Machine-learning estimates, not calculations

| formula | theory | remark | W_sep [J/m2] |
|---|---|---|---|
| rhombohedral Ti8C5(0001) with a rhombohedral molybdenum diboride (10-14) overlayer | ML-r2SCAN+rVV10 | - | 4.9 |
| cubic aluminum phosphide (111)B with a tetragonal barium tritelluride (100) overlayer | ML-r2SCAN+rVV10 | - | 0.8 |
| strontium(111)/Si-terminated titanium silicon carbide (0001) (312 MAX structure) interface | ML-r2SCAN+rVV10 | this method has passed no lab check, and failed one on pairs that react | 2.3 |
| orthorhombic Pd3B(010) with a hexagonal praseodymium(0001) overlayer | ML-r2SCAN+rVV10 | - | 3.3 |
| tetragonal Ta4N5(001) with a NaTl-type LiGa(100) overlayer | ML-r2SCAN+rVV10 | - | 1.9 |
| P4/mmm MnPd(110) on F-43m ZnSe(110) | ML-r2SCAN+rVV10 | this method failed a lab check: work of separation | 1.3 |
| Fm-3m Cu(100) on Pnma SrV2O6(100) | ML-r2SCAN+rVV10 | this method failed a lab check: work of separation | 0.6 |
| cubic indium arsenide (100) with a B2 ErMg(100) overlayer | ML-r2SCAN+rVV10 | this method failed a lab check: work of separation | 2.8 |
| Pm-3m SmRh(100) on Im-3m V(100) | ML-r2SCAN+rVV10 | - | 5.1 |
| P6422 TaSi2(0001) on P63/mmc Mo2GaC(0001) | ML-r2SCAN+rVV10 | - | 5.3 |
| bcc lithium(110) with a tantalum nitride (11-20) (P-6m2) overlayer | ML-r2SCAN+rVV10 | - | 2.6 |
| hexagonal perovskite Ba5Ta4O15(0001) with a hexagonal beryllium(0001) overlayer | ML-r2SCAN+rVV10 | this method failed a lab check: work of separation | 0.5 |
| tetragonal CdZnTe2(100) [zincblende (110)] with a cubic barium selenide (100) overlayer | ML-r2SCAN+rVV10 | - | 0.3 |
| rhombohedral boron(11-20) with a cubic YPd3(110) overlayer | ML-r2SCAN+rVV10 | this method failed a lab check: work of separation | 3.2 |
| monoclinic zirconium triselenide (001) with an orthorhombic yttrium fluoride (010) overlayer | ML-r2SCAN+rVV10 | - | 0.2 |
| R-3c LaAlO3(11-20) on Cmcm CaPtO3(110) | ML-r2SCAN+rVV10 | - | 3.8 |